Estimated by a model fitted to DFT

compound, theory, remark, W_sep [J/m^2]
Fm-3m Cu(111)/C2/m ZnV2O6(10-1) interface, surrogate r2SCAN+rVV10, this method failed a lab check: work of separation, 1.14
P-3m1 ZrTe2(0001)/P6/mmm YSi2(11-20) interface, surrogate r2SCAN+rVV10, -, 0.67
Pm-3m LaPb3(100)/I4/m Nb21S8(100) interface, surrogate r2SCAN+rVV10, -, 2.05
Fm-3m Cu(110)/Pnma ScAlO3(100) interface, surrogate r2SCAN+rVV10, this method failed a lab check: work of separation, 1.4